# Neural-network predictions for known or invented materials (not simulated directly)

According to ML-PBEsol + SOC, La3Dy6CuSn3Pt5 (P-42m) has a resistivity ρ at 300 K of 82 μΩ·cm.
At the ML-r2SCAN meta-GGA level, CaEr4Sb4Te (P4/mmm) shows a resistivity ρ at 300 K of 27 μΩ·cm.
At the ML-r2SCAN meta-GGA level, Sc<sub>3</sub>PdC<sub>4</sub> (Immm, No. 71) shows a resistivity ρ at 300 K of 41 μΩ·cm.
At the ML-r2SCAN meta-GGA level, ScNi<sub>4</sub>Si<sub>2</sub> (P4<sub>2</sub>/mnm, No. 136) shows a resistivity ρ at 300 K of 31 μΩ·cm.
According to ML-PBEsol + SOC, Au2Sb (P4/nmm) has a resistivity ρ at 300 K of 22 μΩ·cm.
At the ML-r2SCAN meta-GGA level, HfSc<sub>4</sub>NbCo<sub>5</sub> (C2, No. 5) shows a resistivity ρ at 300 K of 20 μΩ·cm.
At the ML-r2SCAN meta-GGA level, Hf<sub>2</sub>ScGe<sub>6</sub>Rh<sub>9</sub> (Cmmm, No. 65) shows a resistivity ρ at 300 K of 40 μΩ·cm.
According to ML-r2SCAN meta-GGA, SrNi2As2 (R-3m) has a resistivity ρ at 300 K of 34 μΩ·cm.
According to ML-r2SCAN meta-GGA, Pa<sub>3</sub>Co<sub>2</sub>Ge<sub>4</sub> (C2/m, No. 12) has a resistivity ρ at 300 K of 113 μΩ·cm.
At the ML-DFT (PBEsol) level, SnCu2Ge (Cmcm) shows a resistivity ρ at 300 K of 12 μΩ·cm.
At the ML-r2SCAN meta-GGA level, Ti<sub>2</sub>CrNi (P4/mmm, No. 123) shows a resistivity ρ at 300 K of 22 μΩ·cm.
According to ML-DFT (PBEsol), Rb2Eu2YCuSi3 (Fmmm) has a resistivity ρ at 300 K of 107 μΩ·cm.
According to ML-r2SCAN meta-GGA, Nb<sub>2</sub>GaC (R3m, No. 160) has a resistivity ρ at 300 K of 21 μΩ·cm.
At the ML-PBEsol + SOC level, MgAu<sub>4</sub>Sn (F-43m, No. 216) shows a resistivity ρ at 300 K of 41 μΩ·cm.
According to ML-r2SCAN meta-GGA, Cu3Ca (Pm-3m) has a resistivity ρ at 300 K of 7 μΩ·cm.
According to ML-r2SCAN meta-GGA, P<sub>4</sub>Ir<sub>7</sub>Ge<sub>6</sub> (Im-3m, No. 229) has a resistivity ρ at 300 K of 76 μΩ·cm.
According to ML-r2SCAN meta-GGA, beta-ThNi<sub>2</sub>P<sub>2</sub> has a resistivity ρ at 300 K of 38 μΩ·cm.
According to ML-r2SCAN meta-GGA, Dy<sub>4</sub>Ni<sub>3</sub>Ru (Pmm2, No. 25) has a resistivity ρ at 300 K of 37 μΩ·cm.
According to ML-DFT (PBEsol), LaNiC<sub>2</sub> (Amm2, No. 38) has a resistivity ρ at 300 K of 84 μΩ·cm.
According to ML-r2SCAN meta-GGA, DyMgSn (I4/mmm, No. 139) has a resistivity ρ at 300 K of 27 μΩ·cm.
At the ML-DFT (PBEsol) level, DyZnAu (I4mm) shows a resistivity ρ at 300 K of 26 μΩ·cm.
At the ML-r2SCAN meta-GGA level, LaRhSb (I4<sub>1</sub>md, No. 109) shows a resistivity ρ at 300 K of 104 μΩ·cm.
At the ML-PBEsol + SOC level, KAgTe<sub>15</sub>Ru<sub>9</sub> (Pm-3m, No. 221) shows a resistivity ρ at 300 K of 140 μΩ·cm.
At the ML-DFT (PBEsol) level, C15 TbAl<sub>2</sub> shows a resistivity ρ at 300 K of 40 μΩ·cm.